These calculated values have been blurred a little, so none is exact.

Entry for rhombohedral InSe(0001) with a Bi2Te3(0001) overlayer: approximate r2SCAN+rVV10 with HSE06 band edges valence offset (film less substrate) = about 0.62 eV.
For cubic GeTe(111) with a SrZn2As2(0001) overlayer, we find the approximate r2SCAN+rVV10 with HSE06 band edges valence offset (film less substrate) to be -0.12 eV.
The table lists the approximate r2SCAN+rVV10 with HSE06 band edges valence offset (film less substrate) for R-3m RbSmS2(0001) on R-3m Bi2GeTe4(0001) (remark: 4f levels left out) as -0.01 eV.
The table lists the approximate r2SCAN+rVV10 with HSE06 band edges valence offset (film less substrate) for tetragonal GeO2(100) with an InBr(010) overlayer as about 3.90 eV.
For hexagonal BN(0001) with a cubic GaN(110) overlayer, the approximate r2SCAN+rVV10 with HSE06 band edges valence offset (film less substrate) is 0.2 eV.
Approximate r2SCAN+rVV10 with HSE06 band edges puts the valence offset (film less substrate) for AlInN2(110) [wurtzite (10-10)] with a Ba3P14(011) overlayer at about 1.54 eV.
The table lists the approximate r2SCAN+rVV10 with HSE06 band edges valence offset (film less substrate) for hexagonal Si3N4(11-20) with a TiO2(110) (P4_2/mnm) overlayer as 0.49 eV.
Our approximate r2SCAN+rVV10 with HSE06 band edges estimate of the valence offset (film less substrate) for XeF2(110) with an AgInS2(103) overlayer is about 2.04 eV.
Based on approximate r2SCAN+rVV10 with HSE06 band edges, the valence offset (film less substrate) for LaTaO4(100) with a LaOF(100) overlayer is estimated at 0.2 eV.
Method: approximate r2SCAN+rVV10 with HSE06 band edges; property: valence offset (film less substrate); structure: AlNbO4(001) with a Ga2AsP(001) [zincblende (100)] overlayer; value: 4.28 eV.
Approximate r2SCAN+rVV10 with HSE06 band edges puts the valence offset (film less substrate) for Fm-3m Li2O(111) on 4H SiC(11-20) at -0.97 eV.
For reference, the approximate r2SCAN+rVV10 with HSE06 band edges valence offset (film less substrate) for I4/mcm TlInSe2(100) on P63/mmc MnTe(10-10) is -0.85 eV.
The short answer is that the approximate r2SCAN+rVV10 with HSE06 band edges valence offset (film less substrate) for R3m InSe(0001) on Pmc21 ScAlN2(010) [wurtzite (10-10)] is about -0.19 eV.
According to approximate r2SCAN+rVV10 with HSE06 band edges, the valence offset (film less substrate) for AlAs(110) with a SrV2O6(001) overlayer equals about -3.56 eV.
For the valence offset (film less substrate) of AlF3(10-11) with a rhombohedral Ga2O3(0001) overlayer, approximate r2SCAN+rVV10 with HSE06 band edges yields about 2.80 eV.
In the case of CsPbCl3(110) with a RbErO2(10-11) overlayer (remark: 4f levels left out), the valence offset (film less substrate) from approximate r2SCAN+rVV10 with HSE06 band edges is about -0.8 eV.
Approximate r2SCAN+rVV10 with HSE06 band edges valence offset (film less substrate) for ferroelectric orthorhombic ZrO2(110) with a MgTiO3(10-14) overlayer: about -0.65 eV.
